Learned estimates of DFT results for real and hypothetical materials

| Compound | Symmetry | Case | Method | Remark | Result |
|---|---|---|---|---|---|
| crystalline Fe3AlC4 on amorphous Al2O3 with 4.5 O/nm² between them | - | - | ML-DFT-r2SCAN | a learned potential made the glass; this method failed a lab check | EWF 4.27 eV |
| BaCuInS3 | Pmn21 | (120) surface | ML-r2SCAN+rVV10 | - | ionization energy 4.31 eV |
| Cr(110) deposited on AlInP2(001) [zincblende (100)] | - | - | ML-r2SCAN+rVV10 with HSE06 band edges | this method failed a lab check | n-type SBH 0.98 eV |
| LaSiFeS5 | No. 144 | Pt-on-Fe substitution | ML-DFT-HSE06 | further charges may be stable | (+1/0) defect level above the top of the valence band 0.82 eV |
| ScRhGa3 | P-3m1 | - | ML-DFT-PBEsol | - | modulus of rigidity 46.0 GPa |
| LaAlO3/Ca0.5Pb0.5Hf0.25Ge0.75O3 heterojunction on BiAlO3(001) | - | - | an ML model of a dielectric-dependent hybrid + SOC | this method failed a lab check | valence band offset of LaAlO3 with respect to Ca0.5Pb0.5Hf0.25Ge0.75O3 -1.17 eV |
| ordered Cd0.125Zn0.875O | No. 66 | O interstitial migration, path: the easiest | ML-r2SCAN on a learned potential's paths | - | migration barrier 1.17 eV |
| Nb3GaN6 | No. 8 | Nb interstitial migration, ion charge: 3, path: the easiest | ML-HSE06 on a learned potential's paths | - | migration barrier 1.67 eV |
| Ni(111) on ScPO4(100) (zircon structure) | - | - | ML-r2SCAN+rVV10 with HSE06 band edges | - | n-type SBH 2.25 eV |
| Rh2Cu5Mg8Hf3 | No. 148 | - | ML-DFT-r2SCAN | - | predicted band-gap energy 0.00 eV |
| orthorhombic perovskite ZrPbO3 | No. 55 | P interstitial | an ML model of the study of a defect (r2SCAN, against HSE06's band edges) | further charges may be stable | defect formation energy E_f (EF at midgap, most favorable chemical potentials) 4.22 eV |
| Cs2ScP2S7 | Pm | - | ML-r2SCAN+rVV10 | - | hole effective mass mh* 2.65 m_e |
| SiScOx glass (Si:Sc = 63:37) | - | - | ML-DFT-r2SCAN | a learned potential made the glass | energy of formation (E_form) -3.16 eV atom⁻¹ |
| PtGe(001) on a Hf2N2S(01-11) substrate | - | - | ML-r2SCAN+rVV10 | this method failed a lab check | ideal work of separation (W_sep) 1.16 J m⁻² |
| GaLuN2 | No. 33 | - | ML-DFT-HSE06 | - | predicted band-gap energy 3.42 eV |
| S15H14FNO2 | C2 | - | ML-r2SCAN+rVV10 | - | hole effective mass mh* 8.7 m_e |
| PtTe–ML ZrNCl interface | - | - | ML-r2SCAN+rVV10 with HSE06 band edges | this method failed a lab check | n-type SBH 0.29 eV |
| Sc2UCa3As6 | No. 11 | - | ML-r2SCAN, quasi-harmonic to first order | - | mean linear thermal expansion coefficient at 300 K from r2SCAN 11.9 ×10⁻⁶ K⁻¹ |
| Ta(110) on La-ended La2SiO5(010) (X1 oxyorthosilicate structure) | - | - | ML-r2SCAN+rVV10 | this method failed a lab check | separation work 1.49 J m⁻² |
| TaYSiOx glass (Ta:Y:Si = 40:37:23) | - | - | ML-r2SCAN with HSE06's shift | a learned potential made the glass; this method failed a lab check | predicted band gap energy by the Tauc method 5.10 eV |
| Ag3Sb on a Si(001) substrate | - | - | ML-DFT-r2SCAN | - | areal energy density of the interface 0.74 J m⁻² |
| LaNbSiOx glass (La:Nb:Si = 43:33:24) | - | - | ML-r2SCAN+rVV10 | a learned potential made the glass | formation energy relative to the pure elements -3.32 eV atom⁻¹ |
| a-SiO2/a-HfO2 interface with Pr–Zr oxide interlayer (cation ratio 75:25) | - | - | ML-DFT-r2SCAN | a learned potential made the glass; this method failed a lab check; the HfO2 is largely crystalline | shift in threshold voltage -0.493 V |
| Zr7Ta2Ir2C5 | Cmcm | - | ML-DFT-r2SCAN | - | predicted band-gap energy 0.00 eV |
| SrAuInSe3 | Cmcm | (130) surface | ML-r2SCAN+rVV10 | - | ionization energy 4.82 eV |
| β-In0.5Al0.5GaO3/β-Al0.5In0.25Ga1.25O3 heterojunction on β-Al0.75Ga1.25O3(001) | - | - | an ML model of a dielectric-dependent hybrid + SOC | this method failed a lab check | conduction band offset of β-Al0.5In0.25Ga1.25O3 with respect to β-Al0.5In0.5GaO3 0.29 eV |
| Au(001) deposited on CaMoO4(001) (scheelite structure) | - | - | ML-r2SCAN+rVV10 with HSE06 band edges | - | n-type SBH 1.03 eV |
| Ge–As–Sb–Se glass (22 at.% Ge, 11 at.% As, 26 at.% Sb and 41 at.% Se) | - | - | an ML model of a learned potential | - | ρ 5.01 g/cm^3 |
| (011) ZrCu2CaO4 surface | No. 57 | - | ML-DFT-r2SCAN | - | ionization energy 4.26 eV |
| W(110) deposited on MoO2(−101) (tugarinovite structure) | - | - | ML-r2SCAN+rVV10 | this method failed a lab check | separation work 3.02 J m⁻² |
| (01-12) W2ZnLa2Sr2O12 surface | No. 148 | from the bulk band edges | ML-DFT-r2SCAN | - | ionization energy 5.70 eV |
| monoclinic BaSi2O5 | - | B interstitial | an ML model of the study of a defect (r2SCAN, against HSE06's band edges) | further charges may be stable | defect formation energy E_f (EF at midgap, most favorable chemical potentials) 2.12 eV |